# Output of a DFT surrogate for known or invented materials

Within ML-DFT (r2SCAN), SrMg2Zn2Sn2 [R-3m] is found to have an interband ε2 (1.5 eV) of 27. Within ML-r²SCAN shifted to the HSE06 gap, Ba3LaInW2O12 [R3m] is found to have an onset of direct absorption at 1 per μm of 4.6 eV. Fe(110) on RuO2(101) (rutile structure) was studied in ML-r²SCAN+rVV10 (remark: this method failed a lab check), where its contact angle equals 73 degrees. Within ML-DFT (r2SCAN), SrGe6C8 [Imm2] is found to have a largest harvesting figure of 2.8 GPa. Al4SnTe7 [Pmn21] was studied in ML-r²SCAN+rVV10, where its elastic constant (C66) equals 12 GPa. Sn3Ge9Sb16 [R-3m] was studied in ML-r²SCAN+rVV10, where its resistivity times mean free path equals 67 ×10⁻¹⁶ Ω m². Sn8Sb [I4/mmm] was studied in ML-DFT (r2SCAN), where its reflectance (650 nm) equals 85 %. Within ML-DFT (r2SCAN), Ti3NbCo [C2/m] is found to have a rms Fermi velocity of 2.5 ×10⁵ m/s. Ni3Au2Sn4 [C2/m] was studied in ML-DFT (r2SCAN), where its reflectance (450 nm) equals 54 %. Within ML-DFT (r2SCAN), BaAlH5 [Pna21] is found to have a size of hydrostatic d of 5.5 pC/N. HgCd2Te3 [I-4m2] was studied in ML-r²SCAN+rVV10, where its density equals 6.5 g/cm³. Within ML-DFT (r2SCAN), SrLaCu2Si2 [P-3m1] is found to have a volume of 22 Å³ per atom. IrZr3Ru4 [R-3m] was studied in ML-DFT (r2SCAN), where its reflectance (550 nm) equals 53 %. ZrV2Te4 [Cm] (300 K) was studied in ML-DFT (r2SCAN), where its four phonon percent of heat carrying phonons scattering equals 4.4. YRh2P [P4/mmm] was studied in ML-DFT (r2SCAN), where its reflectance (dip in reflectance) equals 47 %. Ca3Co2Ga7 [Cmmm] was studied in ML-DFT (r2SCAN), where its elastic constant (C13) equals 42 GPa.